Estimated by a model fitted to DFT

ML-r2SCAN meta-GGA gives diffusion of interstitial Au in zirconium(IV) oxide (P42/nmc) (tetragonal, +1 charge state) a migration barrier of 1.67 eV.